Machine-learning estimates, not calculations

zincblende SiGe, Sb–Li complex (Sb_Ge–Li_i), an ordered alloy; ML-estimated HSE06; binding energy (positive if they attract) (Sb_Ge(+1) + Li_i(+1) → Sb_Ge–Li_i(+2)) -0.3 eV
monoclinic ZrO2 (P21/c), Ga–Ti complex (Ga_O–Ti_Zr); estimated HSE06; binding energy (positive if they attract) (Fermi level at the conduction band's bottom) 0.11 eV
bixbyite In2O3 (Ia-3), Mo on In's site next to Si on In's site; ML-estimated HSE06; binding energy (positive if they attract) (Mo_In(+3) + Si_In(+1) → Mo_In–Si_In(+4)) -0.2 eV
4H-SiC, C-vacancy-assisted migration of C-site La, charge state +3; surrogate HSE06; migration barrier 5.16 eV
2H-AlN, K–O complex (K_Al–O_N); surrogate HSE06; binding energy (positive if they attract) (K_Al(-1) + O_N(+1) → K_Al–O_N(0)) 1.99 eV
α-quartz SiO2 (P3221), Al–I complex (Al_Si–I_O); ML-estimated HSE06 (remark: shallow levels aren't counted); transition level above valence band (+2/+1) 0.81 eV
α-GaN, Hf–Re complex (Hf_Ga–Re_Ga); ML-estimated HSE06 (remark: shallow levels aren't counted); transition level above valence band (+1/0) 2.54 eV
α-Al2O3, Li–Zn complex (Li_Al–Zn_Al); estimated HSE06 (remark: shallow levels aren't counted); transition level below conduction band (0/-1) 6.94 eV